compound	symmetry	system	functional	result
WSm6O12	No. 38	temperature: 300	ML-r²SCAN	isotope-pure κph at T = 300 K, averaged over directions (BTE, r2SCAN) 3.2 W m-1 K-1
TcMoTiS6	No. 1	temperature: 300	ML-r2SCAN+rVV10	isotope-pure κph at T = 300 K, averaged over directions (BTE, r2SCAN) 23.4 W m-1 K-1
HgAg4ZnZr2SeS7	No. 2	absolute temperature 300 K	ML-r2SCAN+rVV10	lattice contribution to thermal conductivity in the isotopically pure limit 0.48 W m-1 K-1
Ba5V3O12Br	P63/m	at 300 K	ML-r²SCAN	lattice contribution to thermal conductivity in the isotopically pure limit 1.03 W m-1 K-1
V4Ba7O17	No. 166	temperature: 300	ML-r²SCAN	isotope-pure κph at T = 300 K, averaged over directions (BTE, r2SCAN) 0.73 W m-1 K-1
Ag2InAlTe4	No. 82	-	ML-r²SCAN	isotope-pure κph at T = 300 K, averaged over directions (BTE, r2SCAN) 1.53 W m-1 K-1
VNbCaO6	No. 67	temperature: 300	ML-r²SCAN	isotope-pure κph at T = 300 K, averaged over directions (BTE, r2SCAN) 3.3 W m-1 K-1
SrZnTeO5	P2	-	ML-r²SCAN	isotope-pure κph at T = 300 K, averaged over directions (BTE, r2SCAN) 2.95 W m-1 K-1
TiGeTe4	No. 36	-	ML-r2SCAN+rVV10	isotope-pure κph at T = 300 K, averaged over directions (BTE, r2SCAN) 3.4 W m-1 K-1
PdNa2S2	No. 2	absolute temperature 300 K	ML-r²SCAN	lattice contribution to thermal conductivity in the isotopically pure limit 2.50 W m-1 K-1
InZn4As2PSe	No. 20	temperature: 300	ML-r²SCAN	isotope-pure κph at T = 300 K, averaged over directions (BTE, r2SCAN) 7.0 W m-1 K-1
Bi2SmO4Cl	No. 123	absolute temperature 300 K	ML-r²SCAN	lattice contribution to thermal conductivity in the isotopically pure limit 6.3 W m-1 K-1